# A fitted model's guesses

orthorhombic CaSnO3(001)/SnSe(100) (Pnma) / ML-r2SCAN+rVV10 with HSE06 band edges / valence band offset ΔEv (positive if lower in SnSe) -3.15 eV